- Ag2In2TeSe3 (C2), Mg on In's site: ML-DFT-HSE06 (remark: further charges may be stable) trap level E_t − E_v (1−/0) 0.02 eV
- NaBSn2O6 (C2/c), (22-1) surface: ML-DFT-r2SCAN surface formation energy 0.99 J m⁻²
- NiPtP (Pnma, orthorhombic): ML-DFT-r2SCAN predicted E_gap 0.00 eV
- Ba₄MgSi₂N₆ (Fddd, orthorhombic), neodymium atom occupying a barium lattice site: ML-r2SCAN with HSE06 band edges (remark: further charges may be stable; 4f levels left out) trap level E_t − E_v (0/1+) 2.50 eV
- MnNb(010) slab (Cmmm, orthorhombic): ML-DFT-r2SCAN work function 4.41 eV
- Ti3Ag (Pm-3n), Ag and Ti on each other's sites, charge: 0: ML-DFT-r2SCAN antisite pair formation energy (nearby sites) 0.94 eV
- Y2MgF8 (P21/c): ML-DFT-r2SCAN r2SCAN electronic dielectric constant 2.25
- TaTi2Ga4O12 (P-1): ML-r2SCAN+U electronic part of the relative permittivity (ε_el) 4.79